Machine-learning estimates, not calculations

Cs2SnCl6(100) (Fm-3m) on K2PdCl4(001) (P4/mmm) | ML-predicted r²SCAN+rVV10 | ideal work of separation 0.53 J/m2
Pbam Y4C5(010) on Im-3m W(100) | ML-predicted r²SCAN+rVV10 | ideal work of separation 4.34 J/m2
ZrMo2(111) (Fd-3m) on NdCd(111) (Pm-3m) | ML-predicted r²SCAN+rVV10 | ideal work of separation 3.93 J/m2
Fm-3m MgO(100) on Pm-3m KMgF3(100) | ML-predicted r²SCAN+rVV10 | ideal work of separation 0.58 J/m2
Hf2Si(101) (I4/mcm) on Ta(110) (Im-3m) | ML-predicted r²SCAN+rVV10 | ideal work of separation 3.93 J/m2
K(110) on Al2O3(0001) (corundum structure) | ML-predicted r²SCAN+rVV10 (remark: this method failed a lab check: a work of adhesion's change between two substrates) | ideal work of separation 0.81 J/m2
Ir4Si5(001) (P21/m) on Mg(10-10) (P63/mmc) | ML-predicted r²SCAN+rVV10 | ideal work of separation 2.33 J/m2
AuSn(10-11) (P63/mmc) on MnO(100) (Fm-3m) | ML-predicted r²SCAN+rVV10 (remark: this method failed a lab check: work of separation) | ideal work of separation 1.02 J/m2
RuO2(110) (P42/mnm) on TaRu(110) (P4/mmm) | ML-predicted r²SCAN+rVV10 | ideal work of separation 4.43 J/m2
Imm2 Cu2GeTe3(101) on C2/m TaTe2(20-1) | ML-predicted r²SCAN+rVV10 | ideal work of separation 0.47 J/m2
NbSe2(0001) (P63/mmc) on LiRhO2(10-14) (R-3m) | ML-predicted r²SCAN+rVV10 (remark: this method failed a lab check: work of separation) | ideal work of separation 1.12 J/m2
Ag4SiO4(111) (P42/n) on HfO2(110) (Fm-3m) | ML-predicted r²SCAN+rVV10 | ideal work of separation 1.54 J/m2
film of Pt(001) on corundum-structured Ga2O3(11−20) | ML-predicted r²SCAN+rVV10 (remark: this method failed a lab check: a work of adhesion's change between two substrates) | ideal work of separation 1.42 J/m2
Fm-3m Rh2P(111) on Pmn21 Ag3PS4(010) | ML-predicted r²SCAN+rVV10 (remark: this method failed a lab check: work of separation) | ideal work of separation 1.35 J/m2
P6222 NbGe2(10-10) on Pnma TiSi(210) | ML-predicted r²SCAN+rVV10 | ideal work of separation 2.62 J/m2
R-3m B13C2(01-15) on P4/nmm LaOCl(001) | ML-predicted r²SCAN+rVV10 (remark: this method failed a lab check: work of separation) | ideal work of separation 0.65 J/m2